Surrogate-model predictions (not calculations).

According to ML-r2SCAN+rVV10 with HSE06 band edges, 1L-SnS contacted by TiN (110) (remark: this method failed a lab check) has a Schottky barrier to the conduction band of 1.05 eV.

At the ML-HSE level, Mn6AlZn3Ag15Au24 (Cmmm) shows an estimated E<sub>gap</sub> of 0.00 eV.

At the ML-r2SCAN+rVV10 with HSE06 band edges level, 1L-ZrNCl contacted by Ag (111) (remark: this method failed a lab check) shows a Schottky barrier to the conduction band of 0.12 eV.

At the ML-r²SCAN level, Zr in Al at 700 K shows a Gibbs free energy of grain boundary segregation of -0.43 eV.

According to ML-r2SCAN with HSE06's shift, amorphous Zn<sub>33</sub>Te<sub>67</sub> (remark: a learned potential made the glass; this method failed a lab check) has an estimated E<sub>g</sub> (Tauc) of 0.96 eV.

At the ML-r2SCAN+rVV10 level, C<sub>10</sub>H<sub>8</sub>F<sub>2</sub>O<sub>2</sub>S (P-1) shows a ΔH<sub>f</sub> of -0.31 eV atom⁻¹.

According to ML-HSE, a missing Ni atom in Li<sub>4</sub>NiSn<sub>4</sub>O<sub>12</sub> (C2/m) (remark: further charges may be stable) has a donor level (0/+1) above E<sub>v</sub> of 1.48 eV.

According to an ML model of a learned potential, amorphous Si<sub>0.76</sub>Sc<sub>0.24</sub>O<sub>1.102</sub>N<sub>0.519</sub> has a ρ<sub>mass</sub> of 2.84 g/cm³.

According to ML-r²SCAN, the CaAg<sub>4</sub>In<sub>8</sub> (101) surface (I4/mmm) has a surface energy γ of 0.54 J/m².

According to ML-r2SCAN with HSE06 band edges, Al on Si's site in Si2(CN2)N2 (Aea2) (remark: further charges may be stable) has an acceptor level (-1/0) above E<sub>v</sub> of 1.27 eV.

According to ML-r²SCAN, the Tb<sub>2</sub>PrSn<sub>3</sub>Ge<sub>3</sub> (010) surface (Cmcm) has a r²SCAN adsorption energy of CO of -0.95 eV.

According to ML-r2SCAN+rVV10, the Ca<sub>2</sub>Ta<sub>2</sub>O<sub>7</sub> (110)/AlGaN<sub>2</sub> (010) [wurtzite (10-10)] interface (remark: this method failed a lab check) has a work of separation W<sub>sep</sub> of 1.18 J/m².

At the ML-r2SCAN+U level, the (100) surface plane of NaMnSn2O6 (C2/c) (from the bulk band edges) shows a valence band maximum below the vacuum level of 4.44 eV.

At the ML-r²SCAN level, BaLa<sub>2</sub>Zn (P4/mmm) shows a bulk resistivity at room temperature of 92 uOhm cm.

At the ML-r²SCAN level, amorphous Al47Na28Si25 oxide (remark: a learned potential made the glass) shows a static dielectric constant of 6.54.

According to an ML model of a dielectric-dependent hybrid with spin–orbit coupling, an YInO<sub>3</sub>/LaIn<sub>0.25</sub>Al<sub>0.75</sub>O<sub>3</sub> heterostructure, pseudomorphic on LaAl<sub>0.75</sub>In<sub>0.25</sub>O<sub>3</sub>(001) (remark: this method failed a lab check) has a valence band offset (first layer relative to the second layer) of 0.32 eV.

According to ML-GW (G0W0@r2SCAN), C<sub>4</sub>H<sub>7</sub>N<sub>3</sub>O (P2<sub>1</sub>/c) has an estimated E<sub>gap</sub> of 6.87 eV.

At the ML-HSE06 with spin–orbit coupling level, an In<sub>0.5</sub>Al<sub>0.1875</sub>Ga<sub>0.3125</sub>As/In<sub>0.625</sub>Ga<sub>0.375</sub>As<sub>0.0625</sub>P<sub>0.9375</sub> heterostructure, pseudomorphic on In<sub>0.8125</sub>Ga<sub>0.1875</sub>P(001) (remark: this method failed a lab check) shows a valence band offset (first layer relative to the second layer) of 0.31 eV.

According to ML-r²SCAN, Ba<sub>8</sub>AlCo<sub>2</sub>Ni<sub>2</sub> (Fmm2) has a plasma frequency of 1.40 eV.

At the ML-r2SCAN+rVV10 level, the Al (111)/Ta<sub>2</sub>Si (101) interface (remark: this method failed a lab check) shows a work of separation W<sub>sep</sub> of 3.29 J/m².

According to ML-r2SCAN+rVV10, a film of TiAl (101) on Li<sub>3</sub>PO<sub>4</sub> (110) (remark: this method failed a lab check) has a work of separation W<sub>sep</sub> of 0.61 J/m².

According to ML-r²SCAN, KV<sub>3</sub>O<sub>8</sub> (P2<sub>1</sub>/m) (T/K = 300) has a lattice thermal conductivity κ<sub>l</sub> in the absence of isotopic disorder of 1.84 W m-1 K-1.

At the ML-r²SCAN level, the La<sub>2</sub>NbAg (001) surface (P4/nmm) shows a surface energy γ of 0.67 J/m².

According to ML-r2SCAN+rVV10, Rb<sub>2</sub>Zn<sub>3</sub>Te<sub>4</sub> (Ibam) has a shear modulus of 12.7 GPa.

At the ML-GGA-PBEsol level, KMg2 (Imma) shows an estimated E<sub>gap</sub> of 0.00 eV.

At the ML-r2SCAN+rVV10 level, amorphous 69.9Ta<sub>2</sub>O<sub>5</sub>·23SiO<sub>2</sub>·7.1Lu<sub>2</sub>O<sub>3</sub> (remark: a learned potential made the glass) shows a formation energy of -3.07 eV atom⁻¹.

According to ML-r²SCAN, La<sub>5</sub>Pd<sub>2</sub>Au<sub>5</sub> (C2/m) has a K<sub>0</sub> of 73 GPa.

At the ML-HSE06 with spin–orbit coupling level, a Ge<sub>0.1875</sub>Si<sub>0.8125</sub>/Ge<sub>0.875</sub>Si<sub>0.125</sub> heterostructure, pseudomorphic on GaAs(001) (remark: this method failed a lab check) shows a valence band offset (first layer relative to the second layer) of -0.40 eV.

At the ML-r²SCAN level, amorphous 32.5Al<sub>2</sub>O<sub>3</sub>·49SiO<sub>2</sub>·18.5TiO<sub>2</sub> (remark: a learned potential made the glass) shows a formation energy of -3.04 eV atom⁻¹.

At the ML-r²SCAN level, Mn in Cu at 900 K shows a Gibbs free energy of grain boundary segregation of -0.23 eV.

According to ML-r2SCAN+rVV10, 1L-SnSe<sub>2</sub> contacted by Hf (0001) has a rigid work of separation of 6.79 J/m².

According to ML-r2SCAN+rVV10, the (001) surface of MgTi4N5 (C2/m) has a surface energy γ of 2.50 J/m².